# A fitted model's guesses for materials that may not exist (not calculations)

Compound	Space group	Case	Method	Remark	Result
SrSbAgTe3	P21/m	-	ML-r2SCAN+rVV10	without LO-TO splitting	highest zone-center phonon frequency 149 cm⁻¹
Ga0.6875In0.3125P/Ga0.9375In0.0625As interface, (001) orientation, at the in-plane lattice constant of AlP	-	-	ML-HSE06 with spin–orbit coupling	this method failed a lab check	hole barrier from the first layer into the second -0.6 eV
CuCaF6	R-3m	-	ML-r²SCAN	-	shear modulus 25 GPa
Ti2Ga2Pr(114) surface	I4/mmm	-	ML-r²SCAN	-	work function 3.6 eV
Fe5Zn4CsS12	P1	-	ML-r2SCAN+rVV10	-	mean lattice thermal conductivity with one isotope of each element at 300 K by the Boltzmann equation in r2SCAN 2.8 W/(m K)
SnAl4Ga3Ba2	P-4m2	-	ML-r2SCAN, from the Fermi surface	-	mean plasma frequency 4.3 eV
PbIn2S4	C2/m	-	ML-r2SCANh	without LO-TO splitting	highest zone-center phonon frequency 318 cm⁻¹
AuAgCa	Pnma	gold diffusing interstitially, path: the easiest	ML-r2SCAN on a learned potential's paths	-	migration barrier 0.3 eV
AlCdAsSe	R3m	S_As center, in the growth environment that most promotes this defect	ML-r2SCAN+rVV10 with HSE06 band edges	further charges may be stable	formation energy with Fermi level in mid gap 0.4 eV
W impurity in Al at T = 450 K	-	-	ML-r²SCAN	-	free energy of segregation to grain boundaries -0.4 eV
amorphous SiO2–MgO–La2O3–Al2O3 (62.9 mol% SiO2, 24.7 mol% MgO, 7.3 mol% La2O3, 5.1 mol% Al2O3)	-	-	ML-r²SCAN	a learned potential made the glass	predicted gap with tail states 4.4 eV
BaSiO3(001) [P212121] on a Ca2Si(001) [Pnma] substrate	-	-	ML-r2SCAN+rVV10 with HSE06 band edges	-	valence offset (film less substrate) -5.2 eV
NiHf4Ge5	P4/nmm	-	ML-r²SCAN	-	plasma frequency 3.6 eV
AlScCa2	P-6m2	-	ML-r²SCAN	-	plasma frequency 2.2 eV
SrSn0.25Zr0.75O3/BiScO3 interface, (001) orientation, at the in-plane lattice constant of SrTiO3	-	-	an ML model of a dielectric-dependent hybrid with spin–orbit coupling	this method failed a lab check	hole barrier from the first layer into the second -1.5 eV
single-layer MoS2/ZrC(100) interface	-	-	ML-r2SCAN+rVV10	-	unrelaxed work of separation 0.6 J/m²
GaAs0.3125P0.6875/InAs0.5625P0.4375 on AlAs0.875P0.125(001)	-	-	ML-HSE06 with spin–orbit coupling	this method failed a lab check	electron barrier from the first layer into the second -0.6 eV
Cd2GeP4	Pnma	O_P center	ML-HSE	further charges may be stable	transition level above valence band (+1/0) 0.8 eV
single-layer BiOBr/NiTe2 interface	-	-	ML-r2SCAN+rVV10 with HSE06 band edges	this method failed a lab check	electron barrier -0.2 eV
a-Si-Ge-Te (33 at.% Ge and 27 at.% Te, balance Si)	-	-	ML-r2SCAN+rVV10	a learned potential made the glass	Young's modulus 57 GPa
a-HfO2 with a largely disordered Lu3Nb overlayer	-	-	ML-r²SCAN	a learned potential made the glass	unrelaxed work of separation 4.6 J/m²
V2Cr2O11	C2/m	-	ML-r2SCAN+U+rVV10	-	bulk modulus 40 GPa
Dy2O3(110) [Ia-3] deposited on HfSe3(001) [P21/m]	-	-	ML-r2SCAN+rVV10	this method failed a lab check	work of separation 0.4 J/m²
CoAl(110) deposited on SiO2(001) (α-cristobalite type)	-	-	ML-r2SCAN+rVV10 with HSE06 band edges	-	electron barrier 3.3 eV